These calculated values have been blurred a little, so none is exact

compound & space group & system & theory & remark & result \\
\hline
SiC & - & S substituting Si and migrating via a Si vacancy in charge state 0, 3C, unpaired electrons: 2 & approximate r2SCAN & - & migration enthalpy (in all three dimensions) 4.84 eV \\
wurtzite AlN & - & C_N-H_i complex & approximate HSE06 & C_N–H_i(+4) may not be converged & position of the +4/+1 level above the VBM 0.53 eV \\
bixbyite In2O3 & - & +3 state of Ga interstitial & approximate r2SCAN & - & migration barrier (in all three dimensions) 0.61 eV \\
monoclinic HfO2 & - & mobile interstitial As with charge +3 & approximate HSE06 & - & energy barrier for diffusion (excluding formation) (along [1 0 1]) 3.28 eV \\
bulk 2H-WS2 & - & C on S's site & approximate HSE06 & - & transition level for 0/-1 relative to the VBM 0.83 eV \\
ZrO2 & P21/c & Ge atom at an interstitial site, q = +4, monoclinic & approximate r2SCAN & - & long-range migration barrier (within the (1 0 0) plane) 2.74 eV \\
β-Ga2O3 & - & nearest-neighbor pair of an O_i interstitial and a Sn_Ga substitution & approximate HSE06 & - & binding energy of the neutral pair 1.07 eV \\
alpha-Al2O3 & R-3c & Ga_Al-O_i pair & approximate HSE06 & - & binding energy (positive if they attract) (between neutral defects) 0.37 eV \\
diamond cubic Si & - & C on Si's site next to a vacancy of Si & approximate HSE06 & - & binding energy evaluated at the valence band's top 0.27 eV \\
ZnO & - & Sb(i) in the +3 charge state, wurtzite & approximate r2SCAN & In r2SCAN a form with the displaced host atom further from the guest, or the host further rearranged, lies up to 0.3 eV below the lowest compact form & rate-limiting migration barrier (within the (0 0 1) plane) 1.1 eV \\
zinc-blende GaAs & F-43m & 1NN complex of the H interstitial with Sn on the Ga sublattice & approximate HSE06 & - & Fermi-level-dependent binding energy at the conduction band's bottom 0.33 eV \\
hafnon, HfSiO4 & - & La in place of one Hf atom paired with a H atom at an interstitial site & approximate HSE06 & - & binding energy (positive if they attract) (La_Hf(-1) + H_i(+1) → La_Hf–H_i(0)) 0.14 eV \\
hexagonal GaN & - & In on Ga's site next to Li on Ga's site & approximate HSE06 & - & (0/-1) level measured from the valence band maximum 0.71 eV \\
germanium & - & H atom at an interstitial site carrying total charge +1 & approximate r2SCAN & - & rate-limiting migration barrier (in all three dimensions) 0.97 eV \\
alpha-quartz SiO2 & P3221 & single Ge atom replacing Si in the first coordination shell of an interstitial F atom & approximate HSE06 & Ge_Si–F_i(+1) can rearrange into a lower defect; Ge_Si–F_i can rearrange into a lower defect; F_i(+1) can rearrange into a lower defect; F_i can rearrange into a lower defect & association energy for Ge_Si(0) + F_i(+1) → Ge_Si–F_i(+1) -0.04 eV \\
β-Si3N4 & - & Ge on the Si site paired with P replacing a Si atom & approximate HSE06 & Ge_Si–P_Si(-5) has rearranged away from the named sites; some electrons of Ge_Si–P_Si(-5) may be the host's own; Ge_Si–P_Si(-5) may not be converged; some electrons of P_Si(-3) may be the host's own & reaction energy gain for Ge_Si(-2) + P_Si(-3) → Ge_Si–P_Si(-5) -1.83 eV \\
bulk 2H-MoS2 & - & O_S substitutional defect and the F-on-S substitution on neighbouring sites & approximate HSE06 & - & neutral complex dissociation energy -0.16 eV \\
CaF2 & Fm-3m & complex of an Y_Ca substitution and a missing Ca atom & approximate HSE06 & - & binding energy for Y_Ca(+1) + v_Ca(-2) → Y_Ca–v_Ca(-1) 0.3 eV \\